Output of a DFT surrogate for possibly hypothetical materials (not first-principles results)

| Compound | Space group | Case | Functional | Remark | Result |
|---|---|---|---|---|---|
| HgIn | P4/mmm | (111) surface | ML-r²SCAN | - | work function 4.00 eV |
| amorphous Nb2O5-SiO2 (36.1 mol% Nb2O5, balance SiO2) | - | - | ML-r2SCAN+rVV10 | a learned potential made the glass | Young's modulus 59 GPa |
| tetragonal CuAgSb₂S₄ | P4̄m2 | - | ML-r²SCAN | - | electronic permittivity by r2SCAN 12.2 |
| cubic YbHg(110)/spinel ZnCr₂O₄(110) | - | - | ML-r2SCAN+rVV10 | this method failed a lab check | work of separation 2.62 J/m² |
| LuB3O6 | Cc | - | ML-HSE | - | estimated band gap 7.09 eV |
| trigonal HfPdBi₂S₆ | P3 | - | ML-r2SCAN+rVV10 | - | formation energy -0.78 eV per atom |
| trigonal GaMn₂GeSeO₉ | P3m1 | - | ML-r2SCAN+U | - | mean electron effective mass 0.39 electron masses |
| rhombohedral Sr₂SeS | R3̄m | T = 300 K | ML-r2SCAN+rVV10 | - | isotopically pure lattice thermal conductivity 8.7 W/(m K) |